Source of all values: a machine-learned model estimating the named method's output, not calculations or measurements. Some random noise has been added.

The E_b for neutral pair from neutral constituents (energy released on pairing) obtained with surrogate hybrid DFT (HSE06) for interstitial Cr next to interstitial Hf in monoclinic ZrO2 (P21/c) is about 0.19 eV.
The interstitial-to-cluster binding energy obtained with surrogate hybrid DFT (HSE06) for an interstitial Ru atom held at a cluster of one C substituted next to a vacancy in diamond cubic elemental silicon (remark: all defects neutral) is 4.3 eV.
Q: What is the surrogate r2SCAN+rVV10 interfacial work of separation (both surfaces relaxed, impurity retained by the one that binds it more strongly) for the Pb(111)/Si-terminated RuSi(111) boundary decorated with an amount of C equivalent to 0.56 ML (remark: this method has passed no lab check, and failed one on pairs that react)? A: about 1.1 J/m^2.
If you need the relaxed work of separation (impurity left on the energetically preferred surface) for Mg(0001) on W-terminated W2B(001) with F impurities at 6.0e14 cm⁻² where the two meet (remark: this method has passed no lab check, and failed one on pairs that react), surrogate r2SCAN+rVV10 gives 2.3 J/m^2.
Surrogate hybrid DFT (HSE06) puts the binding energy Eb (neutral defects, positive = bound) for the titanium–tin complex (Tiᵢ–Sn_In) in bixbyite indium(III) oxide at -0.8 eV.
Estimated relaxed work of separation (impurity left on the energetically preferred surface) for Ni2B(101) coated with TiN(001), with Mn at a dose of 7.5e14 cm^-2 at the boundary (remark: this method has passed no lab check, and failed one on pairs that react) (surrogate r2SCAN+rVV10): 3.56 J/m^2.
The surrogate DFT (r2SCAN) number for the interface segregation energy of an interface between a-Ti0.6Zn0.4O1.6 and SiGe(001) containing a single B interstitial (remark: an idealized interface; a learned potential made the glass) is about -4.71 eV.
